# Properties predicted by machine learning (not simulated directly)

We ran ML-r2SCAN+rVV10 on C7H4Ag2O6S in P-1 and found that its electron effective mass m* is 4.0 m_e.

We ran ML-r2SCAN+rVV10 on orthorhombic Sc2Te2S in Fddd and found that its electron effective mass m* is 0.50 m_e.

We ran ML-r2SCAN meta-GGA on tetragonal KHCeO4 in I4mm and found that its electron effective mass m* is 34 m_e.

When monoclinic strontium indium sulfide Sr3In2S6 in C2/c is calculated with ML-r2SCAN meta-GGA, the electron effective mass m* is 0.38 m_e.

We ran ML-r2SCAN+rVV10 on tetragonal strontium manganese oxide Sr5Mn5O13 in P4/m and found that its electron effective mass m* is 1.13 m_e.

We ran ML-r2SCAN+rVV10 on MgHfS3 in R-3 and found that its electron effective mass m* is 1.00 m_e.

We ran ML-r2SCAN+rVV10 on Sr2Ca2BiSbO in I4mm and found that its electron effective mass m* is 0.225 m_e.

We ran ML-r2SCAN meta-GGA on monoclinic bismuth magnesium ruthenium oxide Bi2MgRuO6 in P21/c and found that its electron effective mass m* is 5.4 m_e.

When monoclinic K3NaCe2ScS8 in Cm is calculated with ML-r2SCAN+rVV10, the electron effective mass m* is 35 m_e.

When ScH2I in P-1 is calculated with ML-r2SCAN+rVV10, the electron effective mass m* is 1.19 m_e.

We ran ML-r2SCAN meta-GGA on trigonal lithium lead gallium fluoride LiPbGaF6 in P312 and found that its electron effective mass m* is 0.81 m_e.

When hexagonal lithium cobalt oxide Li8CoO6 in P63cm is calculated with ML-r2SCAN+U, the electron effective mass m* is 25.5 m_e.

We ran ML-r2SCAN meta-GGA on NaTl3F6 in Fm-3m and found that its electron effective mass m* is 1.15 m_e.

We ran ML-r2SCAN meta-GGA on monoclinic lithium hafnium selenide Li2HfSe3 in C2 and found that its electron effective mass m* is 0.61 m_e.

We ran ML-r2SCAN meta-GGA on triclinic potassium zirconium hydride K2ZrH6 in P-1 and found that its electron effective mass m* is 1.96 m_e.

We ran ML-r2SCAN+rVV10 on orthorhombic K2PtSeS in Imm2 and found that its electron effective mass m* is 0.68 m_e.

When SrZnOSe in Cmcm is calculated with ML-r2SCAN meta-GGA, the electron effective mass m* is 0.252 m_e.

When rhombohedral AgAl(TeO4)2 in R-3 is calculated with ML-r2SCAN meta-GGA, the electron effective mass m* is 0.39 m_e.

When TlGaZrCl6 in P-31c is calculated with ML-r2SCAN+rVV10, the electron effective mass m* is 6.2 m_e.

When CoAlO3 in I422 is calculated with ML-r2SCAN meta-GGA, the electron effective mass m* is 1.89 m_e.

When rhombohedral C14H9NOS in R3m is calculated with ML-r2SCAN+U, the electron effective mass m* is 5.2 m_e.

We ran ML-r2SCAN+rVV10 on hexagonal barium antimonide BaSb in P-6m2 and found that its electron effective mass m* is 0.234 m_e.

We ran ML-r2SCAN+rVV10 on CaSn3I8 in F222 and found that its electron effective mass m* is 0.51 m_e.

We ran ML-r2SCAN+rVV10 on orthorhombic ZnPt(ClH3)4(C2O4)2·4H2O in Immm and found that its electron effective mass m* is 8.0 m_e.

We ran ML-r2SCAN meta-GGA on triclinic K2LaCuSiH8 in P-1 and found that its electron effective mass m* is 1.05 m_e.

When Ca7LaTaPb2O14 in P21/m is calculated with ML-r2SCAN meta-GGA, the electron effective mass m* is 1.00 m_e.

We ran ML-r2SCAN+rVV10 on rhombohedral bismuth cadmium oxide Bi2CdO4 in R-3m and found that its electron effective mass m* is 1.05 m_e.

We ran ML-r2SCAN+U on cubic lanthanum copper aluminum oxide LaCu3Al4O12 in Im-3 and found that its electron effective mass m* is 10.1 m_e.

We ran ML-r2SCAN+U on TiNb3(MoO4)6 in P1 and found that its electron effective mass m* is 1.91 m_e.

We ran ML-r2SCAN meta-GGA on RbLi2Ga3P6O22 in R-3 and found that its electron effective mass m* is 0.95 m_e.

When orthorhombic BaBeSiSe4 in Ama2 is calculated with ML-r2SCAN meta-GGA, the electron effective mass m* is 0.56 m_e.

When orthorhombic indium lead chloride In12Pb5Cl22 in Pnma is calculated with ML-r2SCAN+rVV10, the electron effective mass m* is 0.93 m_e.